trigonal CaZn<sub>2</sub>As<sub>2</sub>(10-11) grown on X<sub>1</sub>-La<sub>2</sub>SiO<sub>5</sub>(010)
functional: ML-r²SCAN+rVV10 with HSE06 band edges
valence-band edge of the film above that of the substrate: 3.8 eV

cubic CsCl(110) grown on palmierite-type Ba<sub>3</sub>V<sub>2</sub>O<sub>8</sub>(0001)
functional: ML-r²SCAN+rVV10 with HSE06 band edges
valence-band edge of the film above that of the substrate: -0.3 eV

orthorhombic Zn<sub>2</sub>SnO<sub>4</sub>(001) [spinel (100)] grown on cubic BaSnO<sub>3</sub>(100)
functional: ML-r²SCAN+rVV10 with HSE06 band edges
valence-band edge of the film above that of the substrate: 0.4 eV

monoclinic AlGa<sub>3</sub>N<sub>4</sub>(010) [wurtzite (11-20)] grown on PdC(10-10) (P6<sub>3</sub>mc)
functional: ML-r²SCAN+rVV10 with HSE06 band edges
valence-band edge of the film above that of the substrate: -1.1 eV